Estimates, from a fitted model

Importantly, the ML-estimated fundamental band gap of DyHoSe3 is 2.13 eV.
Li0.02Cu1.98ZnGeS4 -> ML-estimated band gap E_g: 2.10 eV
ErOF: ML-estimated room-temperature thermal conductivity = 3.85 W/(m K)
Product: K7Sr2O6
ML-estimated band gap energy: 3.54 electron volts
Fe2S2O7 has an ML-estimated band gap that is 2.92 electron volts.
Ge0.03Si0.97 (ML-estimated Debye temperature: 627 K)
Moreover, Ti7O0.7P3.3 has an ML-estimated ΔH_f of -1.36 eV per atom.
Working with As0.11P0.89? Remember its ML-estimated ionization potential is 5.3 eV.
Near room temperature, the ML-estimated volume per atom V₀ of Pd3MoGe7 is 16.5 Å³ per atom.
% Nd0.9Y0.1: ML-estimated coefficient of linear thermal expansion = 11.6 10⁻⁶/K
Here we consider SmDyO3, which has an ML-estimated atomic volume of 14.4 Å³.
If I recall correctly, Tm0.92Er0.08BO3 has an ML-estimated energy gap of 7.34 electron-volts.
In the case of Ba2RbAg3O5, the room-temperature ML-estimated Debye temperature Θ_D is 226 kelvins.
HoSiTaO6 has an ML-estimated static dielectric constant that is 16.1.
The ML-estimated band gap of Co6SnP4Br6 is 0.93 eV.
In the case of HoAgSe2, the room-temperature ML-estimated band gap E_g is 1.83 eV.